Surrogate-model predictions

Within surrogate r²SCAN+rVV10, a film of monoclinic Pt3Si(11-1) on tetragonal Pt3Ge(211) is found to have a work of separation per unit area of 3.2 J/m².
Cmcm ScGe(001) on I4/mmm Pt2Si(101) was studied in surrogate r²SCAN+rVV10, where its work of separation per unit area equals 2.7 J/m².
Within surrogate r²SCAN+rVV10, Ccce AuSn4(001) on Fm-3m ThN(111) is found to have a work of separation per unit area of 2.3 J/m².
Within surrogate r²SCAN+rVV10, I4/mcm CuAl2(110) on Pm-3m ZrIr3(111) is found to have a work of separation per unit area of 4.6 J/m².
Within surrogate r²SCAN+rVV10, a film of hexagonal LaSeF(0001) on tetragonal AlInP2(100) [zincblende (110)] is found to have a work of separation per unit area of 1 J/m².
a film of cubic Sr3SnO(110) on fcc Cu(111) was studied in surrogate r²SCAN+rVV10, where its work of separation per unit area equals 1.2 J/m².
Within surrogate r²SCAN+rVV10, a film of rutile-type RuO2(110) on orthorhombic perovskite BaTiO3(100) (remark: this method failed a lab check: work of separation) is found to have a work of separation per unit area of 1.7 J/m².
a film of TiO2(100) [P42/mnm] on cubic NaCl(100) was studied in surrogate r²SCAN+rVV10, where its work of separation per unit area equals 0.2 J/m².
a film of monoclinic TiO(20-1) on cubic NaCl(100) was studied in surrogate r²SCAN+rVV10 (remark: this method failed a lab check: work of separation), where its work of separation per unit area equals 0.6 J/m².
Within surrogate r²SCAN+rVV10, a film of cubic V3Sn(100) on hexagonal CdS(11-20) (remark: this method failed a lab check: work of separation) is found to have a work of separation per unit area of 1.9 J/m².
Within surrogate r²SCAN+rVV10, Pm-3m BaSnO3(100) on Fd-3m C(100) is found to have a work of separation per unit area of 3.2 J/m².
Within surrogate r²SCAN+rVV10, a film of rhombohedral ZnPdF6(0001) on cubic Rb2Se(111) is found to have a work of separation per unit area of 1.1 J/m².